Machine-learning estimates (not simulated directly):

ML-r2SCAN+rVV10 run on orthorhombic La3SbSe2 (Immm) finished: resistivity times mean free path = 18.5 ×10⁻¹⁶ Ω m²